Machine-learning estimates, not calculations

Within surrogate r2SCAN, In on the C site paired with a C vacancy with charge -1 in 3C-SiC is found to have a migration barrier of 6.19 eV. Within estimated HSE06, P on N's site next to Y on Ga's site in wurtzite GaN (remark: shallow levels aren't counted) is found to have a thermodynamic charge transition level (+4/+1) from the valence band of 0.13 eV. As on Sn's site next to Mo on Sn's site in rutile SnO2 was studied in surrogate HSE06, where its binding energy of the pair in charge state +3 equals -0.46 eV. A complex of Al at a Ga site and a Fe atom occupying a Ga site in β-Ga2O3 was studied in ML-HSE06 (remark: shallow levels aren't counted), where its transition level above valence band (+1/0) equals 0.67 eV. Within surrogate HSE06, Be on Zr's site next to Zn on Zr's site in HfZrO4 in Pc (an ordered alloy) is found to have an energy gain upon Be_Zr(-1) + Zn_Zr(-1) → Be_Zr–Zn_Zr(-2) of 1.05 eV. Within surrogate HSE06, Hf substituting for Ca paired with Mg replacing a Ca atom in fluorite CaF2 (remark: shallow levels aren't counted) is found to have a 0/-1 thermodynamic level (from VBM) of 9.02 eV. Substitutional chlorine on the oxygen sublattice next to substitutional sodium on the zirconium sublattice in monoclinic ZrO2 in P21/c was studied in surrogate HSE06, where its binding energy for all-neutral constituents equals 6.13 eV. Within estimated r2SCAN, vacancy-mediated Cu_C (V_C partner) in charge state -1 in C (diamond-cubic) is found to have a migration barrier of 7.87 eV. Within ML-estimated HSE06, a pair made of a substitutional As impurity at the Ge site and a substitutional vanadium impurity at the Si site in zinc-blende Si₀.₅Ge₀.₅ in F4̄3m (ordered arrangement of the alloy atoms) is found to have a complex binding energy ((As(Ge)-vanadium(Si))⁺¹ formed from As(Ge)⁺¹ + vanadium(Si)⁰, energy cost of separating the pair) of 0.35 eV. Substitutional O on the N site in the first coordination shell of Ca occupying one Si site in beta-Si3N4 in P63/m was studied in ML-estimated HSE06, where its neutral-state association energy equals 5.15 eV. Within ML-estimated HSE06, a C_Y substitution next to Zn substituting for Y in cubic Y2O3 in Ia-3 is found to have an energy gain upon C_Y(+1) + Zn_Y(+1) → C_Y–Zn_Y(+2) of 1.39 eV. Substitutional Y on the Be sublattice diffusing with a Be vacancy [-1] in wurtzite BeO was studied in ML-estimated r2SCAN, where its migration energy equals 2.45 eV. A nearest-neighbor pair of an antimony atom occupying a boron site and molybdenum replacing a boron atom in cubic BAs was studied in ML-estimated HSE06, where its binding energy (attraction positive) for Mo_B(0) + Sb_B(+1) → Mo_B–Sb_B(+1) equals 0.37 eV. Ag on In's site next to Ga on In's site in bixbyite In2O3 in Ia-3 was studied in ML-HSE06, where its binding energy (positive if they attract) (Ag_In(-1) + Ga_In(0) → Ag_In–Ga_In(-1)) equals 0.24 eV. Within surrogate HSE06, Fe at an interstitial site in the first coordination shell of Sn on the Si sublattice in diamond cubic Si in Fd-3m is found to have a binding energy of the +1 complex of 0.04 eV. A complex of B in place of one Ge atom and an extra, interstitial H atom in alpha-quartz GeO2 in P3121 was studied in estimated HSE06, where its pair binding energy (B_Ge(-1) + H_i(+1) → B_Ge–H_i(0)) equals 1.65 eV.